Output of a DFT surrogate (not calculations).

Mn5 Nb4 Ta1 [P4/mmm]; ML-DFT (r2SCAN); ρλ 15.8 ×10⁻¹⁶ Ω m²
Ga3 Ir8 La6 Mg4 Sr2 [Cm]; ML-DFT (r2SCAN); cohesive energy (E$_{coh}$) 4.97 eV/atom
amorphous Al72Zn13Sn13In2 oxide; ML-r²SCAN with HSE06's shift (remark: a learned potential made the glass; this method failed a lab check); n(633 nm) 1.775
Co1 F6 Mg2 [R3]; ML-r²SCAN+U shifted to the HSE06 gap; threshold energy for direct absorption of 10 per micrometer 8.51 eV